## MnSr₈Zn₂ (C2/m)
ML-DFT-r2SCAN results
states at Fermi level with spin-orbit coupling: 0.76 per eV per atom

## Cu₂NiPd₅ (Pbam)
ML-DFT-r2SCAN results
spin polarisation of current: 36 %

## FeP2 (Pnnm), O on P's site, in the growth that favours it most
ML-r²SCAN with HSE06 band edges results
remark: further charges may be stable
formation energy with Fermi level at valence band top (charge -1): 4.25 eV

## calcium zirconium hexafluoride (R3̄)
ML-PBEsol+U results
birefringence: 0.006